ML estimates for real and hypothetical materials

With ML-r2SCAN, we obtain for Li2CdSiO4 in Ima2, No. 46 (evaluated at temperature T = 300 K) an isotopically pure lattice thermal conductivity of 6 W/(m K).

With ML-r2SCAN, we obtain for Sr7Ga16AgTe16Se16 in P2 a shear modulus of 15 GPa.

With ML-r2SCAN, we obtain for Ga2Si in C2, No. 5 a shear modulus of 40 GPa.

With an ML model of the study of adsorption in HSE06+D4 (starting from r2SCAN's structures), we obtain for the (021) surface plane of Sr3Na3Al2 in Cmcm, No. 63 an adsorption energy of COOH by HSE06+D4 of -2.3 eV.

With ML-r2SCAN, we obtain for melt-quenched amorphous zinc-arsenic-selenium (47 at.% Zn, 25 at.% As and 28 at.% Se) (remark: a learned potential made the glass) a static dielectric constant of 14.

With ML-r2SCAN, we obtain for a-SiO2/a-HfO2 (oxide layer: 75% V + 25% Lu) (remark: a learned potential made the glass; this method failed a lab check; the HfO2 is largely crystalline) a threshold shift of -0.15 V.

Calculations on the (110) surface of Ba2InTiSe5 in Cmc21 with ML-r2SCAN+rVV10 yield an ionization energy of 4.0 eV.

With ML-r2SCAN with HSE06 band edges, we obtain for Ca5Au2 on α-Ga2O3(11-20) (remark: this method failed a lab check) an electron barrier of 0.3 eV.